| formula | space group | functional | result |
|---|---|---|---|
| triclinic LiCuO₂ | No. 2 | ML-r2SCAN+U and HSE06 | electronic part of the relative permittivity (ε_el) 5.2 |
| orthorhombic Ca₂MgWN₄ | No. 31 | ML-hybrid DFT (HSE06) | electronic part of the relative permittivity (ε_el) 4.5 |
| triclinic NaLuP₂S₆ | No. 2 | ML-r2SCANh | electronic part of the relative permittivity (ε_el) 4.7 |
| cubic magnesium difluoride | No. 225 | ML-DFT (r2SCAN) | electronic part of the relative permittivity (ε_el) 2.0 |
| triclinic LiW₂O₄IBr₄ | No. 2 | ML-r2SCAN and r2SCAN+rVV10 | electronic part of the relative permittivity (ε_el) 5.9 |
| Li4Al6FeCoS13 | Imm2 | ML-DFT (r2SCAN) | high-frequency dielectric constant ε_∞ (r2SCAN) 5.3 |
| Sc(SeO4)F | C2/c | ML-r2SCAN+U and HSE06 | electronic part of the relative permittivity (ε_el) 2.8 |
| orthorhombic Rb₃TlTe₂ | No. 72 | ML-hybrid DFT (HSE06) | electronic part of the relative permittivity (ε_el) 4.3 |
| orthorhombic SmY(CO₃)₂ | No. 35 | ML-DFT (r2SCAN) | electronic part of the relative permittivity (ε_el) 3.3 |
| monoclinic NaYMgWO₆ | No. 7 | ML-r2SCAN and HSE06 | electronic part of the relative permittivity (ε_el) 3.9 |
| rhombohedral potassium hexafluoroarsenate(V) | No. 148 | ML-hybrid DFT (HSE06) | electronic part of the relative permittivity (ε_el) 1.9 |
| NaB3As | P-3m1 | ML-hybrid DFT (HSE06) | electronic part of the relative permittivity (ε_el) 5.8 |
| Ba2Y(CO3)2F3 | Pbcn | ML-hybrid DFT (HSE06) | electronic part of the relative permittivity (ε_el) 2.7 |
| monoclinic Cs₇AsTe₂ | No. 11 | ML-HSEsol | electronic part of the relative permittivity (ε_el) 4.6 |
| cubic ScMo₂O₆N | No. 205 | ML-DFT (r2SCAN) | high-frequency dielectric constant ε_∞ (r2SCAN) 3.5 |
| orthorhombic ScNaTe | No. 62 | ML-DFT (r2SCAN) | high-frequency dielectric constant ε_∞ (r2SCAN) 11 |
| orthorhombic CdZn₄Se₄S | No. 44 | ML-r2SCAN and r2SCAN+rVV10 | electronic part of the relative permittivity (ε_el) 6.2 |
| Ca8SnGe15O40 | Cm | ML-DFT (r2SCAN) | high-frequency dielectric constant ε_∞ (r2SCAN) 3.5 |
| monoclinic tricesium hexafluoroaluminate | No. 12 | ML-r2SCAN+U and HSE06 | electronic part of the relative permittivity (ε_el) 2.1 |
| La5Sm11O24 | P1 | ML-hybrid DFT (HSE06) | electronic part of the relative permittivity (ε_el) 3.7 |
| rhombohedral Zn₂Co₃YO₈ | No. 166 | ML-DFT (r2SCAN) | high-frequency dielectric constant ε_∞ (r2SCAN) 5.9 |
| ZnScMoS4 | Imma | ML-DFT (r2SCAN) | high-frequency dielectric constant ε_∞ (r2SCAN) 8 |
| monoclinic CuTiTeO₆ | No. 15 | ML-hybrid DFT (HSE06) | electronic part of the relative permittivity (ε_el) 4.3 |
| orthorhombic Cu₂ZnSnTe₂S₂ | No. 31 | ML-hybrid DFT (HSE06) | electronic part of the relative permittivity (ε_el) 9 |